Approximate values: calculated results with some random noise added.

For the magnesium-indium pair (Mg_Ga–In_Ga) in cubic gallium arsenide, the approximate hybrid DFT (HSE06) association energy for neutral pair from neutral constituents (energy cost of separating the pair) is 0.00 eV.
Result for CdSe(110) [F4̄3m] covered by GeO₂(110) [P4₂/mnm], approximate r²SCAN+rVV10 level, W_sep: 0.8 J/m^2.
In the approximate hybrid DFT (HSE06) description of B on Si's site next to interstitial Na in diamond cubic Si (Fd-3m), the association energy for Fermi level at the conduction band minimum (energy cost of separating the pair) is 0.20 eV.
In the case of the zirconium-hafnium pair (Zr_Ga–Hf_Ga) in β-gallium oxide (No. 12), the association energy for (Hf_Ga–Zr_Ga)²⁺ formed from Hf_Ga⁺ + Zr_Ga⁺ (energy cost of separating the pair) from approximate PBE0 is about -0.1 eV.
For the hydrogen-boron pair (Hᵢ–B_Ga) in zinc-blende gallium arsenide (No. 216), the association energy for (B_Ga–Hᵢ)⁺ formed from B_Ga⁰ + Hᵢ⁺ (energy cost of separating the pair) at the approximate DFT (r2SCAN) level of theory is 0.07 eV.
The value we adopt for the approximate DFT (r2SCAN) segregation energy from bulk Si₀.₅Ge₀.₅ of Sn substituting for Ge or Si at the interface between Si₀.₅Ge₀.₅ and the Ge(001) substrate (0.78·10¹⁴ at./cm²) (remark: the alloy is an ordered stand-in) is -0.1 eV.
For the metastable donor level (+/0) below Ec of the sulfur-sulfur pair (S_O–S_O) in β-gallium oxide, approximate hybrid DFT (HSE06) yields about 2.31 eV.
In the approximate DFT (r2SCAN) description of crystalline Ti3VN4 on amorphous HfO2 with 4.5 O/nm² between them (remark: a learned potential made the glass), the unrelaxed Wad is about 3.85 J/m^2.
When the tin-magnesium pair (Sn_Si–Mg_Si) in α-quartz silica (remark: the host may rearrange around Mg_Si–Sn_Si(+2); the host may rearrange around Mg_Si–Sn_Si(0)) is treated with approximate PBE0, the transition level (2+/0) above Ev is about 0.2 eV.
Estimated energy of segregation from the silicon interior to the interface for Tl substituting for Ge or Si at the Si/Si₀.₇₅Ge₀.₂₅(001) interface (1.66·10¹⁴ at./cm²) (remark: the alloy is an ordered stand-in) (approximate hybrid DFT (HSE06)): about -0.16 eV.
Next is TiN(001) on top of matlockite-structured LaOCl(001) (remark: this method failed a lab check: a work of adhesion's change between two substrates), where approximate r²SCAN+rVV10 puts the W_sep at 0.29 J/m^2.
Within the approximate hybrid DFT (HSE06) approximation, the association energy for neutral pair from neutral constituents (energy cost of separating the pair) for the sulfur-magnesium pair (S_N–Mg_Ga) in wurtzite gallium nitride takes the value about 3.5 eV.
The entry for Nb₂O₅(111) [C2/c] covered by Nb₃Al₂C(100) [P4₁32] (remark: this method failed a lab check: work of separation) records the approximate r²SCAN+rVV10 W_sep as 1.8 J/m^2.
For the titanium-gallium pair (Ti_Si–Ga_Si) in 4H-silicon carbide, the association energy for (Ga_Si–Ti_Si)⁰ formed from Ga_Si⁰ + Ti_Si⁰ (energy cost of separating the pair) at the approximate DFT (r2SCAN) level of theory is 0.05 eV.
Method: approximate HSE06+SOC; property: valence band lineup (In₀.₇₅Ga₀.₂₅P measured from InAs); structure: the interface of In₀.₇₅Ga₀.₂₅P with InAs on a (110) InP substrate; value: about -0.7 eV.
The short answer is that the approximate r²SCAN+rVV10 with HSE06 band edges conduction band lineup (HfO₂ measured from SiC) for HfO₂(010) [Pbca]/4H SiC(112̄0) is -0.14 eV.
The predicted solute-vacancy binding energy (positive = attractive) for Pt migration by the vacancy mechanism in Ti (P63/mmc, hcp, on Ti's site, paired with a vacancy of Ti), using approximate DFT (r2SCAN), is 0.09 eV.
Based on approximate dielectric-dependent hybrid+SOC, the valence band lineup (β-Al₀.₇₅In₀.₂₅GaO₃ measured from β-Al₀.₂₅Ga₁.₇₅O₃) for the interface of β-Al₀.₇₅In₀.₂₅GaO₃ with β-Al₀.₂₅Ga₁.₇₅O₃ on a (010) β-Ga₂O₃ substrate (remark: this method failed a lab check: barrier for holes) is estimated at about 0.01 eV.
